Learned estimates of DFT results for real and hypothetical materials (not first-principles results):

Calculations on monoclinic TiGe2F8 (C2/m, no. 12) with ML-r2SCAN+U+rVV10 yield an electron effective mass m* of 16.6 m_e.